Learned estimates of DFT results for real and hypothetical materials:

ZnTc3N6 (P-42m, no. 111), (001) face by ML-DFT-PBEsol => γ_surf 0.95 J/m^2